| crystal | symmetry | system | functional | surface energy [J/m^2] |
|---|---|---|---|---|
| tetragonal Rb5RuO4 | P4/nmm, tetragonal | (001)-oriented surface | ML-r2SCAN+rVV10 | 0.27 |